Surrogate-model predictions

{"compound": "4H-SiC", "system": "H dopant on a Si site adjacent to the Cu interstitial (H_{Si}–Cu_{i})", "method": "ML-predicted HSE06 hybrid DFT", "binding energy E_b (H_{Si}²⁻ + Cu_{i}⁺ → (H_{Si}–Cu_{i})⁻, positive if bound) [eV]": 2.91}
{"compound": "rutile GeO2", "system": "In dopant on a Ge site adjacent to a Ge vacancy defect (InGe–VGe)", "method": "estimated HSE06 hybrid DFT", "remark": "shallow levels aren't counted", "E_c − ε(4−/5−) [eV]": 1.06}
{"compound": "monoclinic HfO2", "space_group": "P2_1/c", "system": "Se dopant on an O site adjacent to the Ni interstitial (Se_{O}–Ni_{i})", "method": "ML-predicted HSE06 hybrid DFT", "binding energy E_b (Fermi energy at the conduction band edge, positive if bound) [eV]": 0.82}
{"compound": "AlN", "system": "As dopant on an Al site adjacent to a Ge dopant on an Al site (AsAl–GeAl)", "method": "estimated HSE06 hybrid DFT", "remark": "shallow levels aren't counted", "ε(3+/+) − E_v [eV]": 2.52}
{"compound": "zinc-blende ZnS", "system": "Be dopant on a Zn site adjacent to a Zr dopant on a Zn site (BeZn–ZrZn)", "method": "ML-predicted HSE06 hybrid DFT", "remark": "shallow levels aren't counted", "ε(2+/+) − E_v [eV]": 2.28}
{"compound": "HfZrO4", "space_group": "Pc", "system": "Cd on Hf's site next to N on O's site, an ordered alloy", "method": "ML-estimated HSE06 hybrid DFT", "binding energy E_b (Cd_{Hf}²⁻ + N_{O}³⁺ → (Cd_{Hf}–N_{O})⁺, positive if bound) [eV]": 2.09}
{"compound": "monoclinic ZrO2", "space_group": "P2_1/c", "system": "O vacancy defect adjacent to the F interstitial (Vac_{O}–F_{i})", "method": "ML-estimated HSE06 hybrid DFT", "binding energy E_b (Vac_{O}⁺ + F_{i}⁻ → (Vac_{O}–F_{i})⁰, positive if bound) [eV]": 1.1}
{"compound": "Si", "system": "substitutional Sb atom adjacent to the Fe interstitial (Sb_{Si}–Fe_{i})", "method": "estimated HSE06 hybrid DFT", "binding energy E_b (neutral defects, positive if bound) [eV]": 0}